| Crystal | Symmetry | System | Method | Remark | Result |
|---|---|---|---|---|---|
| La2ZrBe4 | R-3m, #166 | - | ML-r2SCAN+rVV10 | - | heat of formation -0.02 eV/atom |
| TiN(100)–single-layer PtSe2 interface | - | - | ML-r2SCAN+rVV10 with HSE06 band edges | this method failed a lab check | n-type Schottky barrier 0.49 eV |
| FeAl5 | I4/mcm, #140 | iron–aluminum anti-site defect pair, charge: 0 | ML-r2SCAN meta-GGA | - | antisite pair formation energy (nearby sites) 0.98 eV |
| Sc2Te | Pnma, #62 | - | ML-GGA-PBEsol | - | shear modulus μ 39.7 GPa |